Estimated by a model fitted to DFT

We ran ML-estimated r2SCAN+rVV10 on a film of cubic titanium carbide (100) on MgAgAs-type HoAuSn(110) (remark: this method failed a lab check: work of separation) and found that its W_sep is 2 J/m2.